Surrogate-model predictions

formula  symmetry  case  functional  remark  result
zinc-blende ZnS  -  N_S-Ti_Zn complex  ML-estimated HSE06  shallow levels aren't counted  transition level above valence band (+1/0) 1.95 eV
h-BN  P63/mmc  Sr on B's site next to Y on B's site  estimated HSE06  shallow levels aren't counted  ε(0/-1) − E_V 2.67 eV